CuH31C21N7O11 (P2_1, no. 4) | ML-HSE | estimated energy band gap: 3.8 eV
BaMo3O10 (P21/c), Sr on Ba's site, in the growth that favours it most | ML-r2SCAN with HSE06 band edges (remark: further charges may be stable) | defect formation energy at mid-gap: 0.3 eV
DyPS3 (P2_1/c, no. 14), (010) surface | ML-r2SCAN+rVV10 (remark: 4f levels left out) | ionization potential (IP): 6.2 eV
Sc2ZnIn3 (Fmmm, no. 69), (101) surface | ML-r²SCAN | E_surf: 1.0 J m-2